These notes report only estimates from a machine-learned model of what the named methods would give, not calculations or measurements. Some random noise has been added.

Within the estimated DFT-HSE06 approximation, the interstitial binding energy (relative to the existing neutral cluster and a distant neutral interstitial, positive if bound) for a dopant-vacancy complex of composition S4V in diamond-cubic germanium with an extra tungsten atom between lattice sites attached takes the value about 2.2 eV.
Next is Pt in an interstitial position paired with substitutional H (Pt_i–H_Ge) in diamond-cubic germanium (Fd-3m, #227), where estimated DFT-HSE06 puts the pairing energy (neutral defects, > 0 is attractive) at about 3.37 eV.
The estimated DFT-HSE06 data give the binding energy E_b for neutral defects (energy cost of separating the pair) for the complex formed by substitutional vanadium and the Fe interstitial in diamond-cubic germanium (Fd-3m, #227) as 1.6 eV.
For reference, the estimated DFT-HSE06 trapping energy (energy released when the neutral cluster binds one more neutral interstitial) for the vacancy-dopant cluster MgV in diamond-cubic Ge (Fd-3m) after capturing the copper interstitial is 2.4 eV.
Going by estimated DFT-HSE06, the neutral-interstitial binding energy for the defect in diamond cubic Si (Fd-3m) made by adding an interstitial tantalum atom to the N2V complex should be 2.31 eV.
Using estimated DFT-HSE06, we find that the binding energy (positive if they attract) (between neutral defects) for a defect pair of fluorine on a lattice site and titanium on a lattice site in diamond-cubic Ge is about 2.4 eV.
For reference, the estimated DFT-HSE06 E_bind (neutral defects, positive = bound) for a chromium interstitial neighboring a scandium interstitial in diamond cubic silicon is 1.0 eV.
With estimated DFT-HSE06, the pairing energy for neutral defects (positive if bound) for La replacing Si next to vanadium replacing Si in zinc-blende SiGe (an ordered alloy) is about 1.7 eV.
Our estimated DFT-HSE06 estimate of the E_b (neutral pair from neutral constituents, positive means attraction) for a Ru-for-Ge substitution complexed with a Co interstitial defect (Ru_Ge–Co_i) in zinc-blende SiGe (F-43m, ordered alloy) is 1.4 eV.
The estimated DFT-HSE06 prediction for the full dissociation energy (cost of separating the cluster into a vacancy and individual dopants, all neutral) of the vacancy-dopant cluster Zn3NV in Ge is 4.0 eV.
For Ag on Si's site next to Y on Si's site in diamond cubic Si (Fd-3m), we find the estimated DFT-HSE06 complex binding energy (neutral pair from neutral constituents, > 0 is attractive) to be 2.1 eV.
Our estimated DFT-HSE06 estimate of the binding energy Eb (energy released on pairing) for neutral defects for the complex formed by substitutional Al on the Ge site and substitutional B on the Ge site in zinc-blende SiGe (#216, ordered alloy structure) is about 0.20 eV.
Our estimated DFT-HSE06 estimate of the total association energy (energy released when the vacancy and all dopants come together, all species neutral) for a vacancy decorated with one P and one Zn on adjacent substitutional sites in Si-I is 3.7 eV.
Estimated DFT-HSE06 puts the E$_b$ for neutral pair from neutral constituents (energy released on pairing) for W on Ge's site next to interstitial Ni in zinc-blende SiGe (F-43m, an ordered alloy) at 2.2 eV.
For a Na_i-Br_Si pair in silicon, estimated DFT-HSE06 gives the binding energy (neutral pair from neutral constituents, energy released on pairing) as 1.27 eV.
For reference, the estimated DFT-HSE06 association energy (positive if bound) for neutral pair from neutral constituents for O on Ge's site next to interstitial Au in zinc-blende SiGe (F-43m, an ordered alloy) is 2.46 eV.
Estimated total binding energy for the ZnIn3V complex in Si-I (remark: all defects neutral) (estimated DFT-HSE06): 7.2 eV.
Density functional theory with estimated DFT-HSE06 puts the binding energy (positive if they attract) (between neutral defects) for interstitial Co next to interstitial S in zinc-blende SiGe (F-43m, an ordered alloy) at 1.5 eV.
